Machine-learning estimates, not calculations

The (Cr_i–Sc_Ge) defect complex in zinc-blende Si0.5Ge0.5 (F-43m, #216) (chemically ordered alloy) was studied in estimated HSE (remark: shallow levels aren't counted), where its (0/+) thermodynamic transition level above the valence band edge equals 0.49 eV.